Approximate values from a learned model for materials that may not exist.

We ran ML-HSE06 + SOC on MgS/ZnSSe (62.5% Se), (001) orientation, at the in-plane lattice constant of ZnS0.125Se0.875 (remark: this method failed a lab check) and found that its valence band offset of the first layer with respect to the second layer is -1.5 eV.